Values estimated by a neural network for real and hypothetical materials (not first-principles results):

Task: estimate the ML-DFT-r2SCAN result for Mg3Al2GeO8 in C2/m.
Answer: effective mass of a hole (m*h) 3.0 m0

Task: estimate the ML-r²SCAN with hybrid band edges result for the a-InBO3/GaN interface (remark: a learned potential made the glass; this method failed a lab check).
Answer: conduction band offset (InBO3 relative to GaN) 0.1 eV

Task: estimate the ML-r²SCAN+rVV10 result for the (101) facet of RbBiP2S6 in P21.
Answer: ionization energy 5.8 eV

Task: estimate the ML-HSE06 + SOC result for the interface of GaN with Hg0.8125Cd0.1875S, pseudomorphic on AlN(0001) (remark: this method failed a lab check).
Answer: VBO (GaN relative to Cd0.1875Hg0.8125S) -0.5 eV